ML-DFT (r2SCAN) gives CuNiP$_6$ (C2/m, no. 12) an imaginary part of the interband dielectric function at 1 eV of 20.3.

ML-DFT (r2SCAN) predicts that Ba3CaPa2O9 (P-3m1) has an in-plane electron effective mass m*$_{ab}$ of 16.2 mₑ.

ML-r2SCAN+rVV10 with HSE06 band edges gives interstitial S (S$_{\mathrm{i}}$) in HfS$_2$ (R$\bar{3}$m, no. 166) (defect formation energy minimized over growth conditions) (remark: further charges may be stable) a defect formation energy at the valence band maximum (q = -1) of 3.73 eV.

ML-r2SCAN+rVV10 predicts that ZnSr$_2$P$_2$ (P$\bar{3}$, no. 147) (T/K = 300) has a phonon thermal diffusivity of 1.45 mm²/s.

ML-r2SCAN+U predicts that Sn$_3$ZnMo$_8$O$_{16}$ (C2, no. 5) has a stiffness matrix element C$_{12}$ of 58 GPa.

ML-DFT (r2SCAN) gives Ag$_2$Hf(TaO$_4$)$_2$ (P$\bar{3}$, no. 147) a shear sound velocity of 1.64 km/s.

ML-r2SCAN+rVV10 gives La$_6$Ga$_2$OSe (Fm$\bar{3}$m, no. 225) (remark: probably metallic, and in good metals electrons carry most of the heat) a minimum lattice contribution to the thermal conductivity of 0.524 W/mK.

ML-DFT (r2SCAN) gives NiSnSb (P2$_1$/c, no. 14) a spin-orbit-corrected formation energy per atom of -0.13 eV/atom.

ML-r2SCAN+rVV10 predicts that Ti$_2$AlC (0001) on an AuSn (0001) substrate has a Φ(Ti$_2$AlC) − Φ(AuSn) of 0.20 eV.

ML-r2SCAN+U gives Na$_5$Ca$_4$V$_4$O$_{17}$ (I$\bar{4}$, no. 82) a Pugh ratio (K/G) of 2.17.

ML-DFT (r2SCAN) predicts that Au$_4$Ge$_3$P$_5$ (P1, no. 1) has an imaginary part of the interband dielectric function at 1.5 eV of 12.8.

ML-hybrid DFT (HSE06) gives substitutional N on the O site (NO) in ZnIn$_2$O$_4$ (Fd$\bar{3}$m, no. 227) (remark: further charges may be stable) a charge-state transition level (0/-) under the CBM of 0.85 eV.

ML-DFT (r2SCAN) predicts that La$_2$NiAgZn (P2$_1$/m, no. 11) has a ratio of absorption cross-section to particle volume for a small sphere suspended in water at wavelengths of 700 to 1350 nm of 5.27 μm²/μm³.

ML-r2SCAN with HSE06 band edges predicts that substitutional Sb on the Ge site (SbGe) in ordered Sn$_{0.025}$Ge$_{0.625}$Si$_{0.35}$ (P$\bar{4}$, no. 81) (defect formation energy minimized over growth conditions) (remark: further charges may be stable) has a defect formation energy at the valence band maximum (q = +1) of 0.28 eV.

ML-DFT (r2SCAN) gives Hf$_{20}$Ga$_{15}$Sn$_3$Pb$_2$ (Pn$\bar{3}$m, no. 224) a bulk modulus (K) of 117 GPa.

ML-DFT (PBEsol) predicts that ScCoIr (Cmcm, no. 63) has a magnetization of 0.092 T.

ML-DFT (r2SCAN) gives Mg$_2$Ag$_2$HfS$_5$ (C2/m, no. 12) (T/K = 300) an upper cut-off frequency enclosing 50% of the integrated spectral thermal conductivity κ(ω) of 69.6 1/cm.

ML-DFT (r2SCAN) gives CaPbF$_6$ (P222$_1$, no. 17) (T/K = 300) a lattice thermal conductivity κ$_L$ for 100 nm grains of 1.02 W/mK.

ML-DFT (r2SCAN) predicts that Sr$_3$Sc$_3$BRu$_2$O$_{10}$ (P$\bar{3}$m1, no. 164) (T/K = 300) has a percent 4-phonon contribution to τ⁻¹ of heat-carrying phonons of 11.3.

ML-DFT (r2SCAN) predicts that Fe$_3$PBi (Pmn2$_1$, no. 31) has a maximum Drude plasma frequency of 2.84 eV.

ML-DFT (r2SCAN) predicts that V$_2$NiPd (I4/mmm, no. 139) has an average elastic wave velocity v$_m$ of 3.46 km/s.

ML-r2SCAN+rVV10, against HSE06's band edges predicts that the K interstitial (K$_{\mathrm{i}}$) in Cd$_4$Te$_2$OS (I$\bar{4}$2m, no. 121) has a depth of the defect's deepest level from the nearer band edge of 0.085 eV.

ML-r2SCAN+rVV10 shifted to the HSE06 gap gives Sb2Po2S (R-3m) a long-wavelength refractive-index anisotropy of 0.56.

ML-DFT (r2SCAN) predicts that Na$_3$VO$_3$S (R3c, no. 161) has a θ$_D$ (from mean phonon frequency) of 571 K.

ML-r2SCAN shifted to the HSE06 gap predicts that CuRuF6 (P-1) has a photon energy at which the direct absorption coefficient reaches 1 μm⁻¹ of 2.48 eV.

ML-DFT (r2SCAN) predicts that amorphous Nb-B-W (21 at.% B and 7 at.% W, balance Nb) (remark: a learned potential made the glass) has an average bond distance of 2.847 Å.

ML-DFT (r2SCAN) gives Zr$_2$Bi (P6$_3$/mmc, no. 194) an imaginary part of the interband dielectric function at 1.5 eV of 25.1.

ML-r2SCAN+U+rVV10 predicts that MnHfF$_6$ (R$\bar{3}$, no. 148) has an electron density-of-states effective mass of 0.77 mₑ.

ML-DFT (r2SCAN) gives La2MgZnSiGe (R-3m) a density of 5.39 g/cm^3.

ML-DFT (r2SCAN) predicts that MgZn3O4 (Cm) has a hole Fröhlich coupling constant of 2.69.

ML-DFT (r2SCAN) gives Zn$_2$MnW$_3$O$_{12}$ (P$\bar{1}$, no. 2) a largest local moment of 4.1 μB.

ML-DFT (r2SCAN) gives Li$_5$Fe$_4$Co$_2$C$_6$ (P2, no. 3) a volume per atom of 9.50 Å3/atom.